Estimates from a network trained on simulations for known or invented materials (not simulated directly):

Compound & Space group & Theory & Predicted bandgap energy [eV] \\
\hline
triclinic C$_{12}$H$_{11}$N$_{5}$O$_{6}$Se & P$\bar{1}$ & ML-HSE & 2.90 \\